Machine-learning estimates, not calculations

Compound & Theory & Remark & Work of separation [J/m²] \\
\hline
Ag(111) on HfSiS(001) & ML-r²SCAN+rVV10 & - & 0.8 \\
SrHg(111) on AlPO4(0001) & ML-r²SCAN+rVV10 & this method failed a lab check: work of separation & 1.9 \\
MgTe2(110) on AlInP2(100) [zincblende (110)] & ML-r²SCAN+rVV10 & - & 0.7 \\
PbTi3O7(100) on GdScO3(100) & ML-r²SCAN+rVV10 & - & 1.7 \\